Machine-learning estimates for known or invented materials:

Task: estimate the ML-r2SCAN result for the (100) surface of CaMg4Au5 [P4/mmm].
Answer: surface formation energy 1.03 J m-2